Approximate values from a learned model for possibly hypothetical materials (not calculations).

Lu2CaO4 (Fd-3m)
functional: ML-r2SCAN
static dielectric constant κ: 12.7

Zn2SnSe2O2 (Pnma)
functional: ML-r2SCAN
static dielectric constant κ: 10.8

CaSr2N2 (R-3)
functional: ML-r2SCAN
static dielectric constant κ: 16.1

CaZr(BO3)2 (R-3)
functional: ML-r2SCAN
static dielectric constant κ: 11.7